Machine-learning estimates, not calculations

- Pm-3n V3Sn(110) on Im-3m W(110): surrogate r2SCAN+rVV10 work of separation 6.19 J/m²
- film of PbS (100) (Fm-3m) on BiSe2 (100) (C2/m): surrogate r2SCAN+rVV10 work of separation 0.59 J/m²
- film of Ta2N (11-2-1) (P-31m) on IrO2 (101) (P4_2/mnm): surrogate r2SCAN+rVV10 work of separation 4.85 J/m²
- film of SrGa2Te4 (010) (Cccm) on Rb2PtCl6 (111) (Fm-3m): surrogate r2SCAN+rVV10 work of separation 0.39 J/m²
- film of Gd2BiO2 (001) (I4/mmm) on Cu2CdGeTe4 (103) (I-42m): surrogate r2SCAN+rVV10 (remark: this method failed a lab check: work of separation) work of separation 2.21 J/m²
- Pnnm OsAs2(010) on F-43m ZnSe(110): surrogate r2SCAN+rVV10 work of separation 1.22 J/m²
- Pnma YScO3(001) on Fm-3m SrF2(110): surrogate r2SCAN+rVV10 work of separation 1.21 J/m²
- P63/mmc Lu(0001) on I4/mmm WSi2(101): surrogate r2SCAN+rVV10 work of separation 3.87 J/m²
- film of YSi (111) (Cmcm) on HfMo2 (110) (Fd-3m): surrogate r2SCAN+rVV10 work of separation 3.17 J/m²
- film of NbGa3 (101) (I4/mmm) on LuPO4 (110) (I4_1/amd): surrogate r2SCAN+rVV10 (remark: this method failed a lab check: work of separation) work of separation 0.81 J/m²
- Pnma SrRuO3(100) on Cmce CoGe2(201): surrogate r2SCAN+rVV10 work of separation 1.9 J/m²
- film of AuSn (10-11) (P6_3/mmc) on RuAl (110) (Pm-3m): surrogate r2SCAN+rVV10 work of separation 2.82 J/m²
- film of Ba2PdF6 (100) (Cmce) on ZnGa2Te4 (100) (I-4): surrogate r2SCAN+rVV10 work of separation 0.27 J/m²
- film of Nb3Sn (110) (Pm-3n) on RhSi (110) (P2_13): surrogate r2SCAN+rVV10 work of separation 4.49 J/m²
- Ni(001) on NiGe(011) (MnP structure): surrogate r2SCAN+rVV10 (remark: this method has passed no lab check, and failed one on pairs that react) work of separation 3.31 J/m²
- P6/mmm YB2(11-20) on P-4m2 AlInAs2(001) [zincblende (100)]: surrogate r2SCAN+rVV10 (remark: this method failed a lab check: work of separation) work of separation 2.06 J/m²
- CoAl (110)/pseudobrookite-type Ta3N5 (110): surrogate r2SCAN+rVV10 (remark: this method failed its lab check) work of separation 1.91 J/m²
- film of PtCoO2 (0001) (R-3m) on Ta2C (10-10) (P-3m1): surrogate r2SCAN+rVV10 work of separation 7.84 J/m²
- film of ThP (100) (Fm-3m) on CoSi2 (110) (Fm-3m): surrogate r2SCAN+rVV10 work of separation 2.22 J/m²
- Mo (110)/SiO2 (001) (α-cristobalite type): surrogate r2SCAN+rVV10 (remark: this method failed a lab check: a work of adhesion's change between two substrates) work of separation 2.4 J/m²
- P213 CoSi(100) on P4/mbm Nb3Si2(100): surrogate r2SCAN+rVV10 work of separation 3.7 J/m²
- F-43m BeSe(110) on Pbcn MgNb2O6(100): surrogate r2SCAN+rVV10 work of separation 0.78 J/m²
- film of Mo2C (101) (Pbcn) on TbPO4 (100) (I4_1/amd): surrogate r2SCAN+rVV10 (remark: this method failed a lab check: work of separation) work of separation 1.46 J/m²
- film of SrTl (110) (Pm-3m) on Co2Si (001) (Pnma): surrogate r2SCAN+rVV10 work of separation 2.16 J/m²